Estimates for ideal, clean interfaces

| compound | functional | remark | W_sep [J/m2] |
|---|---|---|---|
| cubic Li2S(111) covered by cubic YPd3(100) | ML-predicted r2SCAN+rVV10 | this method failed a lab check: work of separation | 0.97 |
| orthorhombic Cr3C2(100) covered by hexagonal YSi2(10-10) | ML-predicted r2SCAN+rVV10 | - | 3.82 |
| hexagonal Hf(10-10) covered by hexagonal Cd(10-10) | ML-predicted r2SCAN+rVV10 | - | 2.67 |
| Ni(111) coating on HfSi(210) | ML-predicted r2SCAN+rVV10 | this method has passed no lab check, and failed one on pairs that react | 3.97 |
| Ce(001) coating on MgTiO3(0001) | ML-predicted r2SCAN+rVV10 | this method failed a lab check: a work of adhesion's change between two substrates | 1.63 |
| Ce(111) coating on rock salt-structured TaN(110) | ML-predicted r2SCAN+rVV10 | this method has passed no lab check, and failed one on pairs that react | 3.88 |
| cubic Ag(111) covered by orthorhombic Ti9Se2(100) | ML-predicted r2SCAN+rVV10 | - | 2.77 |
| Ce(111) on Si-ended CoSi(111) (FeSi structure) | ML-predicted r2SCAN+rVV10 | this method has passed no lab check, and failed one on pairs that react | 3.61 |
| Pm-3m ScPt3(111) on Im-3m V(111) | ML-predicted r2SCAN+rVV10 | - | 4.52 |
| Pm-3m YPd3(100) on Fm-3m SrS(100) | ML-predicted r2SCAN+rVV10 | this method failed a lab check: work of separation | 1.61 |
| orthorhombic SrIn2O4(001) covered by hexagonal TiSe(10-10) | ML-predicted r2SCAN+rVV10 | this method failed a lab check: work of separation | 1.12 |
| R-3m NaRhO2(0001) on Immm Na2PtO2(011) | ML-predicted r2SCAN+rVV10 | - | 1.52 |
| Pt(001) coating on WO3(−101) | ML-predicted r2SCAN+rVV10 | this method failed a lab check: a work of adhesion's change between two substrates | 0.63 |
| hexagonal Mg(0001) covered by cubic ScPd3(111) | ML-predicted r2SCAN+rVV10 | - | 2.63 |
| cubic CaF2(111) covered by orthorhombic HfTe5(010) | ML-predicted r2SCAN+rVV10 | this method failed a lab check: work of separation | 0.19 |
| hexagonal Tc(10-11) covered by cubic Au(110) | ML-predicted r2SCAN+rVV10 | - | 3.49 |